ML estimates for real and hypothetical materials

When the In0.5625Al0.0625Ga0.375As–AlAs0.625Sb0.375 heterointerface, (001) orientation, at the in-plane lattice constant of GaAs is calculated with ML-HSE06+SOC (remark: this method failed a lab check), the electron barrier from the first layer into the second is 0.44 eV.